compound	space group	case	method	remark	result
AgAuAl2S4	I-42m	Sr on Ag's site	ML-r²SCAN with HSE06 band edges	further charges may be stable	trap level Et − Ev (1+/0) 2.04 eV
SrLu₂S₄	No. 62	-	ML-DFT-r2SCAN	-	effective mass of electrons 0.51 m_0
3C-SiC(110) with an Ag₃Sb overlayer	-	-	ML-DFT-r2SCAN	-	γ_int 2.25 J/m²
GaS monolayer/Pd(100)	-	-	ML-r²SCAN+rVV10	-	ideal work of separation (unrelaxed) 1.33 J/m²
AuSCl₇	No. 2	-	ML-DFT-HSE06	-	estimated bandgap energy 2.61 eV
ScNbO₄	No. 2	-	ML-DFT-r2SCAN	-	static k value 21.9
amorphous lanthanum lithium oxide (Li/(La+Li) = 0.27)	-	-	ML-DFT-r2SCAN	a learned potential made the glass	static relative permittivity 23.9
Y₇SnPt₂Se₄	No. 187	-	ML-r²SCAN+rVV10	-	bulk elastic modulus 80 GPa